Estimated by a model fitted to DFT

## garnet Y$_3$Al$_5$O$_{12}$ (Ia-3d), zirconium diffusing interstitially, +4 charge state
estimated r2SCAN meta-GGA results
migration barrier: 1.73 eV